Predictions of a model fitted to DFT for possibly hypothetical materials (not simulated directly)

ZrAs2S7 [Fddd]
functional: ML-r2SCAN+rVV10 shifted to the HSE06 gap
refractive index at 589 nm: 2.74

Rb2As(N3)4 [P63mc]
functional: ML-r2SCAN shifted to the HSE06 gap
refractive index at 589 nm: 1.86